Estimated by a model fitted to DFT

ML-predicted DFT-HSE06 predicts that Ge on Zr's site next to interstitial Cl in monoclinic ZrO2 (space group P21/c) (remark: shallow levels aren't counted) has a (0/1−) defect level below the bottom of the conduction band of 1.63 eV.

ML-predicted DFT-HSE06 predicts that Na(Si)-Ga(Si) in low quartz (silicon dioxide) (remark: shallow levels aren't counted) has a (1−/2−) defect level below the bottom of the conduction band of 4.77 eV.